ML estimates for known or invented materials (not calculations)

Ba3MnFe2O9 (C2, #5); ML-r2SCAN+U; Debye temperature Θ_D based on the mean phonon frequency ⟨ω⟩ 566 K
Bi2TiSnO7 (Imma); ML-r²SCAN; hydrostatic pressure coefficient of the energy gap 1 meV/GPa
Ca12Zn4Cu7F (Pmmm, #47); ML-r²SCAN; single-crystal elastic constant C44 20.6 GPa
CaZn4 (I4/mmm, #139); ML-r²SCAN; ε_2^inter(1.25 eV) 21.4